Machine-learning estimates, not calculations

cubic YbHg(100) deposited on cubic FeSi(110) / ML-r2SCAN+rVV10 (remark: this method failed a lab check: work of separation) / separation work: 2.8 J/m^2
Zr(0001) on Zr-ended SrZrO3(010) (orthorhombic perovskite structure) / ML-r2SCAN+rVV10 (remark: this method failed a lab check: a work of adhesion's change between two substrates) / ideal work of separation (W_sep): 2.06 J/m^2